Values estimated by a neural network for materials that may not exist:

ML-r2SCAN+rVV10 predicts that monolayer ZrSe2 on Zn(10-10) has a unrelaxed work of separation of 0.49 J/m².

ML-r2SCAN meta-GGA predicts that CaMgN (space group R-3m, no. 166) has a shear modulus of 26.7 GPa.

ML-r2SCAN, quasi-harmonic to first order gives V6RuIr5 (space group Cmmm) a mean linear thermal expansion at 300 K by r2SCAN of 7.7 10⁻⁶/K.

ML-r2SCAN with HSE06's shift gives amorphous In20Ge12Se52Ti16 (remark: a learned potential made the glass; this method failed a lab check) an estimated Tauc gap of 1.40 eV.

ML-r2SCAN meta-GGA gives the (130) surface of Mg5HfPd6 (space group Immm, no. 71) a work function of 4.00 eV.

ML-r2SCAN with HSE06 band edges predicts that Ni on O's site in Zn2MoO5 (space group Ama2) (remark: further charges may be stable) has a transition level above valence band (+1/0) of 2.77 eV.

ML-r2SCAN meta-GGA gives the (10-10) surface of Y3PtAg2Sn3 (space group P-62m, no. 189) a surface energy of 1.18 J/m².

ML-r2SCAN+rVV10 gives amorphous Si45N37H18 at 2.262 g/cm³ (remark: a learned potential made the glass) a Young's modulus of 122 GPa.

ML-r2SCAN+rVV10 with HSE06 band edges gives single-layer antimonene/platinum(111) (remark: this method failed a lab check) an electron barrier of 0.98 eV.

ML-r2SCAN meta-GGA predicts that CaWO4 (space group I41/a) (temperature: 300) has a mean lattice thermal conductivity with one isotope of each element at 300 K by the Boltzmann equation in r2SCAN of 2.93 W/(m K).

ML-r2SCAN+rVV10 predicts that single-layer MoSi2N4/silver(111) has a unrelaxed work of separation of 0.45 J/m².

ML-r2SCAN meta-GGA predicts that the (001) surface of KNd4GaTiTa4O20 (space group P-1, no. 2) (remark: 4f levels left out) has an ionization potential of 5.78 eV.

ML-r2SCAN+rVV10 gives Hf0.68Mg0.26Si0.06O1.74 glass (remark: a learned potential made the glass) a formation energy of -3.54 eV/atom.

ML-r2SCAN meta-GGA predicts that Rb8Mg2Al9InO22 (space group P1) has a formation energy of -2.68 eV per atom.

ML-r2SCAN meta-GGA predicts that LaPdSnGe (space group Cmcm, no. 63) has a plasma frequency of 4.22 eV.

ML-r2SCAN+rVV10 gives zirconium lithium oxynitride glass (Li/(Zr+Li) = 0.19, N/(N+O) = 0.49) (remark: a learned potential made the glass) a density of 5.21 g/cm³.